LaTmTe3S (space group Cmcm); ML-HSE06 (remark: 4f levels left out); predicted band gap 0.00 eV
B0.6Hf0.4O1.7/4H-SiC; ML-r²SCAN with hybrid band edges (remark: a learned potential made the glass; this method failed a lab check); electron barrier 1.82 eV
amorphous Si76P14Zr10 oxide; ML-r²SCAN with HSE06's shift (remark: a learned potential made the glass; this method failed a lab check); predicted Tauc gap 6.23 eV
Sr2Al2S5 (space group Ima2), point defect Sc_Al; an ML model of the study of a defect (r²SCAN, against HSE06's band edges) (remark: further charges may be stable); defect's formation energy in mid-gap, under the growth that favours it 0.13 eV